All results below come from a machine-learned surrogate that estimates what the named method would give; none is a calculation or measurement. Some random noise has been added.

Entry for tellurium on a host lattice site at the boundary between SiGe (100) and a film of LaSe (relaxed from COD 1539378) (remark: an idealized interface): ML-predicted r2SCAN dopant segregation energy (best interface site relative to the semiconductor interior, negative if the interface is preferred) = -2.0 eV.
Entry for an overlayer of Ti (0001) on LaScO3 (010) with 7.1 atoms of carbon per square nanometre at the buried interface (remark: not checked against measurements): ML-predicted r2SCAN relaxed interfacial work of separation = 2.6 J/m2.
In ML-predicted HSE06, the binding energy (positive if they attract) (between neutral defects) associated with a Zn interstitial defect adjacent to Pt replacing Si in zincblende SiGe (atomically ordered alloy) is about 2.1 eV.
[ML-predicted HSE06] The complex binding energy for neutral defects (energy released on pairing) for a bismuth–tungsten defect pair (Bi$_{\mathrm{Zn}}$–W$_{\mathrm{i}}$) in zincblende zinc(II) selenide is about 1.4 eV.
For the minimum segregation energy (interface minus semiconductor interior, at the most favourable site) of a substitutional bismuth atom at the Si (110) face beneath a layer of YPt2 (remark: an idealized interface), ML-predicted r2SCAN yields -1.7 eV.
If you need the relaxed separation work for Ir (001) on β-gallia-type Al2O3 (100) with boron at 13.8 atoms per nm² where the two meet (remark: this method failed a lab check: a work of adhesion's change between two substrates), ML-predicted r2SCAN+rVV10 gives about 1.33 J/m2.
The ML-predicted HSE06 result for the binding energy of the added interstitial of the defect in diamond-cubic Ge (Fd-3m) made by adding a single iron interstitial to a monovacancy with four Al substituted in its first shell (remark: all defects neutral) is 2.29 eV.
The ML-predicted r2SCAN+rVV10 result for the relaxed work of separation (cost per unit area of detaching the film, with the impurity on the more favourable face) of the Sr (111)/Al-terminated Ti2AlC (0001) stack with hydrogen impurities at 1.3e15 cm⁻² between the layers (remark: this method has passed no lab check, and failed one on pairs that react) is about 0.8 J/m2.
The binding energy (positive if they attract) (between neutral defects) obtained with ML-predicted HSE06 for interstitial Ni next to interstitial S in wurtzite BeO (P63mc) is 6.0 eV.
The entry for fluorine at the oxygen position next to strontium at the silicon position (FO–SrSi) in sinoite (Si₂N₂O) records the ML-predicted HSE06 binding energy (positive if they attract) (between neutral defects) as 6.52 eV.
In ML-predicted HSE06, the pairing energy (neutral defects, energy released on pairing) associated with a defect pair of O at an interstitial site and vanadium on a lattice site in Ge is 2.1 eV.
The pair binding energy for neutral pair from neutral constituents (energy cost of separating the pair) that ML-predicted HSE06 assigns to substitutional Hf on the Al site next to interstitial B (Hf_Al–B_i) in AlN (aluminium nitride) is 0.87 eV.
For Ta at an interstitial site paired with a P-for-Se substitution (Ta_i–P_Se) in 2H-tungsten diselenide (P6_3/mmc), ML-predicted HSE06 gives the pairing energy (neutral pair from neutral constituents, isolated defects minus complex) as 2.39 eV.
For the work of separation (relaxed, with the impurity staying on whichever surface gives the lower energy) for NiAl (110) on BeAl2O4 (100) with oxygen at 12.4 atoms per nm² where the two meet (remark: this method failed a lab check: a work of adhesion's change between two substrates), the ML-predicted r2SCAN+rVV10 value is 2.2 J/m2.
ML-predicted r2SCAN relaxed separation energy per unit area for a film of NiAl (110) on YF3 (010) with 8.4 manganese atoms per square nanometre at the interface (remark: not checked against measurements): 0.8 J/m2.
The segregation energy per atom (most stable interface position minus a position inside the semiconductor) obtained with ML-predicted r2SCAN for a substitutional bismuth atom at the interface between Pd (fcc) and Si (100) (remark: an idealized interface) is -1.29 eV.
This section concerns a Bi-for-Mg substitution adjacent to a N-for-O substitution in Mg1 O1, whose binding energy (positive if they attract) (between neutral defects) in ML-predicted HSE06 is 4.8 eV.
